Estimates, from a fitted model

For each compound: ML-estimated α_L [ppm/K]; ML-estimated atomic volume [Å³]
Zn<sub>2</sub>LiS<sub>4</sub> | 15 19.44
TlH | 33 19.06
GaIn<sub>7</sub>Sb<sub>8</sub> | 5.8 33.4
Al<sub>4</sub>GeC<sub>4</sub> | 7.4 11.73
Bi2Si2O7 | 8 13.88
SrZn<sub>3</sub>Cs<sub>4</sub>I<sub>12</sub> | 36 44.3
O<sub>3</sub>N | 35 13.83
VTaS<sub>5</sub> | 14 21.3
NiHf<sub>2</sub>P | 9 16.15
TaCeP<sub>3</sub> (Pbcm, orthorhombic) | 10 19.41
Na9NbP4S13 | 30 22.6
BiHf<sub>2</sub>N (P6<sub>3</sub>/mmc, hexagonal) | 10 17.83
Tm<sub>2</sub>GeO<sub>5</sub> | 7.2 13.47
Li0.08Cu0.92Te2In | 10 29.5
Ti<sub>3</sub>Si<sub>0.3</sub>Ge<sub>0.7</sub>C<sub>2</sub> | 9 12.18
RbYTe<sub>2</sub>Se<sub>8</sub> (C2/c, monoclinic) | 21 29.7
RbH<sub>3</sub>SO<sub>5</sub> | 31 12.89
NaAs (P2<sub>1</sub>/c, monoclinic) | 30 24.3
SeF<sub>6</sub> | 35 14.77
Ni2W | 8 12.31
GaZn<sub>2</sub>CuSe<sub>4</sub> | 9 22.2
SiF3 | 26 16.02
SnK<sub>2</sub>F<sub>6</sub> (P-3m1, trigonal) | 29 15.23
Zn<sub>13</sub>Ce | 20 16.05